Estimated by a model fitted to DFT

InGaZnO4 (indium gallium zinc oxide) (space group P2/m), complex formed by an interstitial H atom and a Se atom occupying an O lattice site, chemically ordered alloy by ML-predicted DFT-HSE06 => binding energy (positive if they attract) (Se_O(+2) + H_i(+1) → Se_O–H_i(+3)) -0.49 eV
zinc-blende GaAs (space group F-43m), Nb on Ga's site next to Te on As's site by ML-predicted DFT-HSE06 => binding energy (positive if they attract) (between neutral defects) 0.32 eV
zinc-blende InP (space group F-43m), interstitial F next to interstitial F by surrogate DFT-HSE06 => binding energy (positive if they attract) (Fermi level at the valence band's top) 0.47 eV
monoclinic hafnium(IV) oxide (space group P21/c), complex formed by an O interstitial and an interstitial Cu atom by ML-predicted DFT-HSE06 => binding energy (positive if they attract) (Cu_i(+1) + O_i(-2) → Cu_i–O_i(-1)) 0.92 eV
monoclinic zirconium(IV) oxide, complex formed by a W atom occupying a Zr lattice site and a Li atom occupying a Zr lattice site by ML-estimated DFT-HSE06 => binding energy (positive if they attract) (Li_Zr(0) + W_Zr(+2) → Li_Zr–W_Zr(+2)) 0.4 eV
alpha-quartz GeO2 (space group P3121), Ni on Ge's site next to Y on Ge's site by ML-DFT-HSE06 => binding energy (positive if they attract) (Fermi level at the host's own trapped hole's level) 0.82 eV
C-type yttrium sesquioxide, complex formed by an interstitial H atom and a Mn atom occupying an Y lattice site by ML-DFT-HSE06 => binding energy (positive if they attract) (Mn_Y(0) + H_i(+1) → Mn_Y–H_i(+1)) 0.5 eV
beta-trisilicon tetranitride (space group P63/m), complex formed by a Sn atom occupying a Si lattice site and antisite N on the Si sublattice by surrogate DFT-HSE06 => binding energy (positive if they attract) (N_Si(+2) + Sn_Si(0) → N_Si–Sn_Si(+2)) 0.6 eV
2H-tungsten(IV) sulfide, complex formed by an interstitial O atom and a Nb atom occupying a W lattice site by ML-predicted DFT-HSE06 => binding energy (positive if they attract) (Nb_W(-1) + O_i(0) → Nb_W–O_i(-1)) 0.21 eV
α-aluminum(III) oxide (space group R-3c), complex formed by an interstitial K atom and a Ba atom occupying an Al lattice site by surrogate DFT-HSE06 => binding energy (positive if they attract) (Ba_Al(+1) + K_i(+1) → Ba_Al–K_i(+2)) 0.28 eV
Si (elemental silicon), complex formed by a Si interstitial and an interstitial H atom by surrogate DFT-HSE06 => binding energy (positive if they attract) (H_i(+1) + Si_i(0) → H_i–Si_i(+1)) 2.53 eV
β-Ga2O3 (space group C2/m), Hf on Ga's site next to interstitial Li by ML-predicted DFT-HSE06 => binding energy (positive if they attract) (Fermi level at mid-gap) -0.39 eV
Ge (germanium), complex formed by an interstitial Cu atom and C on a lattice site by ML-predicted DFT-HSE06 => binding energy (positive if they attract) (Fermi level at the valence band's top) 0.03 eV
tetragonal strontium titanium trioxide (space group I4/mcm), complex formed by an interstitial H atom and a Mn atom occupying a Ti lattice site by estimated DFT-HSE06 => binding energy (positive if they attract) (Mn_Ti(+1) + H_i(+1) → Mn_Ti–H_i(+2)) 0.05 eV
hafnon (hafnium(IV) silicate), complex formed by a Ti atom occupying a Si lattice site and a Sb atom occupying a Si lattice site by estimated DFT-HSE06 => binding energy (positive if they attract) (Sb_Si(-1) + Ti_Si(-1) → Sb_Si–Ti_Si(-2)) 0.05 eV
AlN (aluminium nitride), complex formed by an interstitial C atom and a vacant N site by ML-DFT-HSE06 => binding energy (positive if they attract) (Fermi level at mid-gap) 2.42 eV
HfZrO4 (space group Pc), Se on O's site next to a vacancy of O, an ordered alloy by estimated DFT-HSE06 => binding energy (positive if they attract) (Se_O(0) + v_O(+2) → Se_O–v_O(+2)) 1.14 eV
bixbyite diindium trioxide, complex formed by an interstitial Be atom and a Ga atom occupying an In lattice site by surrogate DFT-HSE06 => binding energy (positive if they attract) (Ga_In(0) + Be_i(+2) → Ga_In–Be_i(+2)) 0.4 eV
MgO (magnesium monoxide), complex formed by an interstitial C atom and a Li atom occupying a Mg lattice site by estimated DFT-HSE06 => binding energy (positive if they attract) (Li_Mg(-1) + C_i(+4) → Li_Mg–C_i(+3)) 3.05 eV
CaF2 (space group Fm-3m), Ga on F's site next to interstitial K by ML-estimated DFT-HSE06 => binding energy (positive if they attract) (between neutral defects) 4.62 eV
zincblende SiGe, complex formed by an interstitial vanadium atom and a Be atom occupying a Si lattice site, chemically ordered alloy by surrogate DFT-HSE06 => binding energy (positive if they attract) (Fermi level at the conduction band's bottom) 0.82 eV
ZnO (zinc monoxide), complex formed by a Li atom occupying a Zn lattice site and a Ba atom occupying a Zn lattice site by ML-estimated DFT-HSE06 => binding energy (positive if they attract) (Fermi level at the valence band's top) 0.53 eV
GaN (gallium mononitride), complex formed by an interstitial K atom and an As atom occupying a N lattice site by ML-estimated DFT-HSE06 => binding energy (positive if they attract) (As_N(+1) + K_i(+1) → As_N–K_i(+2)) -0.16 eV
4H-SiC (space group P63mc), Bi on C's site next to C on Si's site by estimated DFT-HSE06 => binding energy (positive if they attract) (Bi_C(0) + C_Si(0) → Bi_C–C_Si(0)) 2.13 eV